formula  theory  remark  ΔEf [eV/atom]
non-crystalline As₃₀Ge₁₉Te₅₁  ML-r²SCAN+rVV10  a learned potential made the glass  0.08